Rough figures, taken from calculations and perturbed at random

* beta-Ga2O3 in C2/m, C on O's site next to interstitial Ga: approximate HSE06 (remark: C_O–Ga_i(+6) may not be converged) pair binding energy for (C_O–Ga_i)^+6 formed from C_O^+3 + Ga_i^+3 (energy cost of separating the pair) -1.46 eV